Surrogate-model predictions (not first-principles results):

When SrMoS4 [Pnma] is calculated with ML-hybrid DFT (HSE06), the estimated band gap is 2.0 eV.
We ran ML-r²SCAN and r²SCAN+rVV10 on Cd2In2Ag2Te3S3 [I222] and found that its static dielectric constant is 11.
We ran ML-r²SCAN+rVV10 on C17H15N5O2 [P1] and found that its modulus of rigidity (G) is 5 GPa.
When NaCl(001) with a Na(110) overlayer is calculated with ML-r²SCAN+rVV10 with HSE06 band edges, the Schottky barrier Φ_n is 1.3 eV.
When RbLaTe2O8 [C2/c] is calculated with ML-DFT (r2SCAN), the CBM effective mass is 0.6 mₑ.
We ran ML-DFT (r2SCAN) on Fr2CaThF8 [P-1] (at T = 300 K) and found that its k_L (no isotope scattering) is 0.9 W m-1 K-1.
When orthorhombic GeSe(100) on top of orthorhombic Al4CO4(010) is calculated with ML-r²SCAN+rVV10 (remark: this method failed a lab check), the interfacial work of separation is 0.4 J/m2.
When Si-Y-O-N glass (cation ratio Si:Y = 70:30, N/(N+O) = 0.35) is calculated with an ML model of a learned potential, the mass density (ρ) is 3.5 g/cm3.
When Bi–Se–S glass (8 at.% Bi, 77 at.% Se and 15 at.% S) is calculated with ML-r²SCAN+rVV10 (remark: a learned potential made the glass), the formation energy per atom is 0.1 eV per atom.
When LaBi3S6 [P21/m] (at T = 300 K) is calculated with ML-DFT (r2SCAN), the k_L (no isotope scattering) is 1.3 W m-1 K-1.
When amorphous La0.6Ta0.4O1.9 on InGaAs2 is calculated with ML-r²SCAN with hybrid band edges (remark: a learned potential made the glass; this method failed a lab check), the CBO (La0.6Ta0.4O1.9 minus InGaAs2) is 2.8 eV.
When a N-on-Mg antisite (N(Mg)) in Mg3MoN4 [Pmn21] is calculated with ML-hybrid DFT (HSE06) (remark: further charges may be stable), the donor level (+1/0) above E_v is 1.7 eV.
We ran ML-r²SCAN+rVV10 on NaZnAs [P63/mmc] and found that its bulk modulus is 44 GPa.
We ran ML-DFT (r2SCAN) on Sr3HfMo12P6O56 [P3m1] (remark: without LO-TO splitting) and found that its highest-frequency Γ mode without LO–TO splitting is 1154 cm^-1.
When a Sc2Pt/AlGaN2(000-1) Schottky contact is calculated with ML-r²SCAN with HSE06 band edges (remark: this method failed a lab check), the Schottky barrier Φ_n is 1.6 eV.
We ran ML-r²SCAN with HSE06 band edges on a Ta-site vacancy (V(Ta)) in KTa3O8 [Cmcm] (at the allowed chemical potentials that minimize its formation energy) (remark: further charges may be stable) and found that its defect formation energy E^f for a mid-gap Fermi level is 5.4 eV.
We ran ML-DD-r²SCANH on EuTl5Si2Mo2O18 [Pbcn] and found that its estimated band gap is 1.8 eV.
We ran ML-r²SCAN with HSE06's shift on Ge–As–Se glass (29 at.% Ge, 51 at.% As and 20 at.% Se) (remark: a learned potential made the glass; this method failed a lab check) and found that its estimated E_g (Tauc) is 0.7 eV.
We ran ML-DFT (r2SCAN) on a neutral Mg vacancy in Sr4MgO5 [I4/m] (Mg-rich) and found that its formation energy is 6.9 eV.
When Na4CrSi5N10 [Cm] is calculated with ML-hybrid DFT (HSE06), the estimated band gap is 2.3 eV.
When amorphous Ba68Bi32 oxide is calculated with ML-r²SCAN with HSE06's shift (remark: a learned potential made the glass; this method failed a lab check), the estimated E_g (Tauc) is 3.2 eV.
We ran ML-DFT (r2SCAN) on Yb3I6O6N8 [P-3] (remark: without LO-TO splitting) and found that its highest-frequency Γ mode without LO–TO splitting is 1637 cm^-1.
We ran ML-r²SCAN+rVV10 with HSE06 band edges on a cubic KCl(100)/tetragonal PbTiO3(210) junction and found that its valence-band offset (KCl minus PbTiO3) is -2.0 eV.
We ran ML-r²SCAN+rVV10 on BaCu4P10 [R3m] and found that its CBM effective mass is 0.3 mₑ.
When Sc2Mo3O12 [Pbcn] is calculated with ML-DFT (r2SCAN), the high-frequency dielectric constant ε_∞ is 3.2.
We ran ML-r²SCAN+rVV10 on BeO(11−20) with a Pb(111) overlayer (remark: this method failed a lab check) and found that its interfacial work of separation is 0.3 J/m2.
When Li2O(110) with a Pd(001) overlayer is calculated with ML-r²SCAN+rVV10 (remark: this method failed a lab check), the interfacial work of separation is 1.3 J/m2.
When Co(SO4)2 [C2/m] is calculated with ML-r²SCAN+U+rVV10, the valence-band hole effective mass is 8 mₑ.
When Ti-terminated CaTiO3(010) with a Cu(001) overlayer is calculated with ML-r²SCAN+rVV10 (remark: this method failed a lab check), the interfacial work of separation is 1.2 J/m2.
When Cu3Ta4TiO12 [Im-3] is calculated with ML-r²SCAN+U, the estimated band gap is 0.0 eV.
When hexagonal GaS(0001) on top of cubic Laves phase NdMg2(100) is calculated with ML-r²SCAN+rVV10 (remark: this method failed a lab check), the interfacial work of separation is 1.2 J/m2.
When Rb5Lu5Be5Se6S9 [P1] is calculated with ML-DFT (r2SCAN), the formation energy per atom is -1.7 eV per atom.